# Learned estimates of DFT results

At the ML model of a learned potential level, amorphous Y49Al31Si14La6 oxide shows a ρ of 4.3 g cm⁻³.
According to an ML model of a learned potential, a-Si₁₂Sb₇Te₈₁ has a ρ of 5.3 g cm⁻³.